Neural-network predictions.

| Crystal | Space group | Method | Estimated bandgap [eV] |
|---|---|---|---|
| La7Y5Nb4O28 | Pm | ML-HSE06 | 4.57 |
| rhombohedral antimony trioxide (Sb2O3) | R3m | ML-evGW0 | 4.63 |
| triclinic Cs4Fe3SbF16 | P1 | ML-DD-r2SCANH with spin-orbit coupling | 5.92 |
| monoclinic Cs5K2Rb4YF14 | P21/m | ML-HSE06 | 7.38 |
| cubic ordered Sr2.5Ca2.5N3 | Fd-3m | ML-HSE06 | 0.05 |
| monoclinic S2SnCl8 | C2/m | ML-HSE06 | 3.14 |
| Rb3Nb(O2)4 | I-42m | ML-DD-r2SCANH with spin-orbit coupling | 7.25 |
| trigonal Cs3As2Br6Cl3 | P-3m1 | ML-HSE06 | 2.63 |
| monoclinic CaY2O4 | P21/c | ML-HSE06 | 5.57 |
| monoclinic Ga8Ge2O15 | C2/m | ML-HSE06 | 1.91 |
| triclinic sodium monouranate (Na2UO4) | P-1 | ML-HSE06 | 3.95 |
| triclinic Ti2ZnAg2ClF15 | P-1 | ML-HSE06 | 2.48 |
| BiGaAl2Te6 | P1 | ML-DD-RSH-CAM with spin-orbit coupling | 1.43 |
| tetragonal Sr2CrMgSe2F2 | P-4m2 | ML-HSE06 | 1.06 |
| cubic NaSrRhH6 | F-43m | ML-HSE06 | 4.41 |
| orthorhombic BaMn3S4 | Pma2 | ML-HSE06 | 2.98 |
| triclinic CaBeTeSe | P-1 | ML-DD-RSH-CAM with spin-orbit coupling | 2.87 |
| trigonal PuHf4NpO16 | P-3m1 | ML-HSE06 | 2.33 |
| monoclinic In12Ag4SnBi3RhS28 | C2/c | ML-evGW0 | 1.44 |
| RbCsAl2Cl8 | R-3 | ML-HSE06 | 6.96 |
| Rb2Mo(O2)4 | P21/c | an ML model of an optimally tuned hybrid with spin-orbit coupling | 5.47 |
| orthorhombic Ba6BiSe4 | Cmcm | ML-HSE06 | 0.00 |
| orthorhombic Zn2SiS4 | Pnma | ML-HSE06 | 3.88 |
| monoclinic Y2Mn2Te5 | Cm | ML-DD-r2SCANH with spin-orbit coupling | 1.31 |